Output of a DFT surrogate for possibly hypothetical materials.

When Cu4Rh7Au6 [Im-3m] is calculated with ML-r²SCAN, the reflectance at the local minimum of the reflection spectrum is 59.5 %. We ran ML-r²SCAN+rVV10 shifted to the HSE06 gap on monoclinic C7H3NO4Si [P21/c, No. 14] and found that its refractive index at 589 nm is 1.87. When monoclinic EuPbI4 [P2/m, No. 10] is calculated with ML-HSE06, the predicted direct gap E_g^dir is 2.61 eV. When rhombohedral NaIn2UF6 [R3, No. 146] is calculated with ML-r²SCAN+U shifted to the HSE06 gap, the threshold energy for direct absorption of 1 per micrometer is 2.37 eV. We ran ML-r²SCAN on the (100) surface of Al2SnTeO6 [Pnn2] (from the bulk band edges) and found that its EA is 2.85 eV. We ran ML-r²SCAN on monoclinic Pd6FeAg2 [C2/m, No. 12] and found that its magnetic moment per atom is 0.521 μB/atom. We ran ML-r²SCAN on orthorhombic KIn3Zn2 [Cmcm, No. 63] and found that its Young's modulus is 43.1 GPa. We ran ML-r²SCAN on La2Pt4AuGe3 [P-4m2] and found that its ΔH_f (incl. SOC) is -0.91 eV atom⁻¹.